Machine-learning estimates for known or invented materials (not first-principles results).

When a Tm-on-La substitution in α-lanthanum metaborate is calculated with ML-DD-RSH-CAM (remark: further charges may be stable; 4f levels left out), the transition level above valence band (0/-1) is 7.43 eV.